Within ML-r2SCAN+rVV10 with HSE06 band edges, the AgCl(110) [Fm-3m]/SrTiO3(110) [Pm-3m] heterojunction, coincidence cell 2 is found to have a valence band offset (AgCl relative to SrTiO3) of 0.30 eV.
Within ML-r2SCAN+rVV10 with HSE06 band edges, the BaS(100) [Fm-3m]/Ge(100) [Fd-3m] heterojunction, coincidence cell 2 is found to have a valence band offset (BaS relative to Ge) of -2.47 eV.
Within ML-r2SCAN+rVV10 with HSE06 band edges, the InP(100) [F-43m]/BaSnO3(110) [Pm-3m] heterojunction is found to have a valence band offset (InP relative to BaSnO3) of 2.45 eV.
the BaS(100) [Fm-3m]/InPO4(011) [Cmcm] heterojunction was studied in ML-r2SCAN+rVV10 with HSE06 band edges, where its valence band offset (BaS relative to InPO4) equals 2.03 eV.
the SrV2O6(100) [Pnma]/PbO(111) [Fm-3m] heterojunction was studied in ML-r2SCAN+rVV10 with HSE06 band edges, where its valence band offset (SrV2O6 relative to PbO) equals -3.53 eV.
Within ML-r2SCAN+rVV10 with HSE06 band edges, the La2SiO5(010) [P2_1/c]/Ge4As2Te7(0001) [R-3m] heterojunction is found to have a valence band offset (La2SiO5 relative to Ge4As2Te7) of -2.57 eV.
Ia-3 Y2O3(110) on R-3c Fe2O3(01-12) was studied in ML-r2SCAN+rVV10 with HSE06 band edges, where its valence band offset (Y2O3 relative to Fe2O3) equals -0.91 eV.
Within ML-r2SCAN+rVV10 with HSE06 band edges, the BN(0001) [P6_3/mmc]/Si(111) [Fd-3m] heterojunction, coincidence cell 3 is found to have a valence band offset (BN relative to Si) of -1.81 eV.
the AlInP2(100) [P-4m2] [zincblende (110)]/ZnGa2O4(111) [Fd-3m] heterojunction, coincidence cell 2 was studied in ML-r2SCAN+rVV10 with HSE06 band edges, where its valence band offset (AlInP2 relative to ZnGa2O4) equals 2.51 eV.
Within ML-r2SCAN+rVV10 with HSE06 band edges, Fm-3m NaF(100) on I-42d CuInSe2(101) is found to have a valence band offset (NaF relative to CuInSe2) of -3.84 eV.
the ZnGeAs2(100) [I-42d]/GaAs(110) [F-43m] heterojunction was studied in ML-r2SCAN+rVV10 with HSE06 band edges, where its valence band offset (ZnGeAs2 relative to GaAs) equals 0.14 eV.
Fm-3m LiF(100) on F-43m BeTe(100), fit 2 was studied in ML-r2SCAN+rVV10 with HSE06 band edges, where its valence band offset (LiF relative to BeTe) equals -6.66 eV.